Estimated by a model fitted to DFT

perovskite CaSnO$_3$(100)/InGaP$_2$(100) [zincblende (110)] interface / ML-estimated r2SCAN+rVV10 / interfacial work of separation 1.38 J/m²
HfIr$_3$(110)/Bi$_2$SiO$_5$(100) interface / ML-estimated r2SCAN+rVV10 (remark: this method failed a lab check: work of separation) / interfacial work of separation 3.44 J/m²